Predictions of a model fitted to DFT (not first-principles results).

When the (011) face of disodium selenide (Na2Se) (Pnma) is calculated with ML-r²SCAN+rVV10, the ionization potential is 3.77 eV.

When the (101) surface of C11H18Cl3N3O3 (Pc) is calculated with ML-r²SCAN+rVV10, the ionization potential is 6.04 eV.

When AuBTe2 (I-42d) is calculated with ML-DFT (r2SCAN), the mean lattice thermal conductivity with one isotope of each element at 300 K by the Boltzmann equation in r2SCAN is 0.94 W/(m K).

When AlGaAs (31.25% Al)/In0.25Al0.75As0.75P0.25 on a (001) InP substrate is calculated with ML-HSE06+SOC (remark: this method failed a lab check), the electron barrier from the first layer into the second is 0.20 eV.

When CsRbSiTeSeS (C2/m) is calculated with ML-r²SCAN+rVV10, the bulk modulus is 14.4 GPa.

We ran ML-DFT (r2SCAN) on the (001) face of Zr5Ti9In6Mo3Au6 (P4/mmm) and found that its adsorption energy of F by r2SCAN is -1.09 eV.

When Ra2EuCd6WO15 (R-3m) is calculated with ML-DFT (r2SCAN), the estimated band gap is 0.00 eV.

When MnAlBO5 (Pnma) is calculated with ML-hybrid DFT (HSE06), the electronic permittivity is 4.55.

We ran ML-r²SCAN+U on Li4CuSiO6 (C2) and found that its estimated band gap is 0.61 eV.

We ran ML-DFT (r2SCAN) on a crystalline Cr3Hf/a-Al2O3 gate stack, interfacial oxygen 7 nm⁻² (remark: a learned potential made the glass) and found that its unrelaxed work of separation is 2.55 J/m².

We ran ML-DFT (r2SCAN) on an isolated Hf impurity in metallic silver (Ag) (P63/mmc) and found that its heat of solution from its element is 0.69 eV.

When In4Se2S (Pnnm) is calculated with ML-r²SCAN+rVV10, the mean electron effective mass is 0.187 electron masses.

We ran ML-DFT (r2SCAN) on SiO2–Sc2O3–MgO glass (80.9 mol% SiO2, 9.3 mol% Sc2O3, 9.8 mol% MgO) (remark: a learned potential made the glass) and found that its formation energy is -3.02 eV/atom.

When an isolated Cu impurity in palladium (Pd) is calculated with ML-DFT (r2SCAN), the heat of solution from its element is -0.19 eV.

When the neutral Te vacancy (Vac(Te)) in Sc3VTe2 (C2/c) (Te-rich) is calculated with ML-r²SCAN+rVV10, the formation energy is 4.11 eV.

When tetragonal BaTiO3(100) with a cubic NaBr(110) overlayer is calculated with ML-r²SCAN+rVV10 with HSE06 band edges, the valence offset (film less substrate) is 0.81 eV.

We ran ML-DFT (r2SCAN) on Y2O3–SiO2–La2O3 glass (46.5 mol% Y2O3, 45 mol% SiO2, 8.5 mol% La2O3) (remark: a learned potential made the glass) and found that its formation energy is -3.47 eV/atom.

When KMo3Si6N12 (P-62m) is calculated with ML-DFT (r2SCAN), the resistivity at 300 K is 38.9 μΩ cm.

We ran ML-DFT (r2SCAN) on dizinc titanate (Zn2TiO4) (Ama2) and found that its hole mass is 2.29 m_e.

We ran ML-r²SCAN+rVV10 with HSE06 band edges on tetragonal Sr2ZnN2(001) with a rhombohedral CsGeI3(11-20) overlayer and found that its valence offset (film less substrate) is -0.62 eV.

We ran ML-DFT (r2SCAN) on Ta5Cd4C3 (R-3m) and found that its shear modulus is 85 GPa.

When the (110) face of anhydrous calcium sulfate (CaSO4) (I41/amd) is calculated with ML-DFT (r2SCAN), the surface energy is 0.52 J/m².

When a dilute substitutional B impurity (BP) in elemental phosphorus (P) (Cmce) is calculated with ML-r²SCAN+rVV10, the heat of solution from its element is 0.88 eV.

When SiGe (68.75% Ge)/InGaAs (62.5% In) on a (001) In0.1875Al0.8125As substrate is calculated with ML-HSE06+SOC (remark: this method failed a lab check), the hole barrier from the first layer into the second is 0.24 eV.